Machine-learning estimates, not calculations

We ran ML-predicted HSE06 on the first-neighbour pair formed by interstitial H and one Re atom in place of a host Si atom in ZrSiO4 (space group I41/amd) and found that its binding energy (positive if they attract) (Re_Si(+2) + H_i(+1) → Re_Si–H_i(+3)) is -0.67 eV.
When C occupying one Hf site adjacent to interstitial K in monoclinic HfO2 is calculated with surrogate HSE06, the charge-conserving binding energy for C_Hf(-4) + K_i(0) → C_Hf–K_i(-4) is 2.51 eV.